Estimated by a model fitted to DFT

theta-Al2O3 [C2/m, No. 12], nearest-neighbor W(Al)–Si(Al) pair
functional: estimated HSE06
binding energy (positive if they attract) (Si_Al(+1) + W_Al(-1) → Si_Al–W_Al(0)): 0.75 eV

hexagonal La2O3 [P-3m1, No. 164], nearest-neighbor Si(La)–Cl(O) pair
functional: surrogate HSE06
remark: shallow levels aren't counted
transition level above valence band (+2/0): 4.55 eV

InGaZnO4 [P2/m, No. 10], nearest-neighbor V(Zn)–As(Zn) pair, ordered alloy
functional: ML-predicted HSE06
binding energy (positive if they attract) (Fermi level at mid-gap): 2.61 eV

alpha-Ge, nearest-neighbor Te(Ge)–P(Ge) pair
functional: ML-HSE06
binding energy (positive if they attract) (Fermi level at mid-gap): -0.41 eV

rutile GeO2, nearest-neighbor S(O)–P(O) pair
functional: ML-estimated HSE06
binding energy (positive if they attract) (P_O(+3) + S_O(0) → P_O–S_O(+3)): 1.42 eV

cubic Sc2O3 [Ia-3, No. 206], nearest-neighbor K(i)–C(O) pair
functional: ML-estimated HSE06
remark: shallow levels aren't counted
transition level above valence band (0/-1): 3.19 eV

m-HfO2, vanadium interstitial next to substitutional W on the Hf site
functional: ML-HSE06
binding energy (positive if they attract) (between neutral defects): 0.76 eV

ZrN [Fm-3m], Ga migration by the vacancy mechanism, rock-salt, on N's site, paired with a vacancy of N
functional: surrogate r2SCAN
migration barrier: 3.9 eV

Cu2O [Pn-3m], Pt migration by the interstitial mechanism, cuprite, charge 0
functional: ML-predicted r2SCAN
migration barrier: 0.85 eV

LaAlO3 [R-3c, No. 167], As interstitial migration, rhombohedral, net charge +5
functional: ML-HSE06
migration barrier: 2.9 eV

hexagonal GaN, nearest-neighbor La(Ga)–Ca(Ga) pair
functional: ML-estimated HSE06
binding energy (positive if they attract) (Ca_Ga(0) + La_Ga(+1) → Ca_Ga–La_Ga(+1)): 0.26 eV

3C-SiC [F-43m, No. 216], nearest-neighbor K(i)–V(Si) pair
functional: ML-HSE06
binding energy (positive if they attract) (v_Si(-1) + K_i(+1) + e⁻ → v_Si–K_i(-1)): 2.44 eV

CdTe [F-43m, No. 216], vacancy-assisted diffusion of substitutional F on Te sites, zinc-blende, singly positive
functional: surrogate HSE06
migration barrier: 1.71 eV

TiO2 [I41/amd], Hf migration by the interstitial mechanism, anatase, charge +2
functional: ML-HSE06
migration barrier: 1.7 eV

beta-Ga2O3 [C2/m], Sc on Ga's site next to Zn on Ga's site
functional: estimated HSE06
remark: shallow levels aren't counted
transition level above valence band (+1/0): 0.65 eV

ZnTe [F-43m, No. 216], H interstitial migration, zinc-blende, singly negative
functional: estimated HSE06
migration barrier: 0.87 eV

bixbyite In2O3, nearest-neighbor Ti(In)–Ba(In) pair
functional: ML-estimated HSE06
remark: shallow levels aren't counted
transition level above valence band (+1/0): 0.57 eV

alpha-SnO [P4/nmm, No. 129], nearest-neighbor F(i)–Na(Sn) pair
functional: estimated HSE06
remark: shallow levels aren't counted
transition level above valence band (0/-1): 0.39 eV

YF3 [Pnma, No. 62], Ta interstitial migration, orthorhombic, doubly positive
functional: estimated r2SCAN
migration barrier: 1.93 eV

h-BN [P63/mmc], Br on N's site next to Cl on N's site
functional: ML-HSE06
binding energy (positive if they attract) (Br_N(0) + Cl_N(+1) → Br_N–Cl_N(+1)): 0.51 eV

MgO [Fm-3m, No. 225], vacancy-assisted diffusion of substitutional La on Mg sites, rock-salt, singly negative
functional: surrogate HSE06
migration barrier: 2.98 eV

alpha-quartz SiO2, nearest-neighbor H(i)–Be(i) pair
functional: ML-estimated HSE06
binding energy (positive if they attract) (Fermi level at the conduction band's bottom): 0.46 eV

diamond cubic Si [Fd-3m], P on Si's site next to interstitial Cu
functional: estimated HSE06
binding energy (positive if they attract) (P_Si(+1) + Cu_i(0) → P_Si–Cu_i(+1)): 0.05 eV

ZrO2 [P21/c, No. 14], C interstitial migration, monoclinic, doubly positive
functional: ML-predicted r2SCAN
migration barrier: 1.31 eV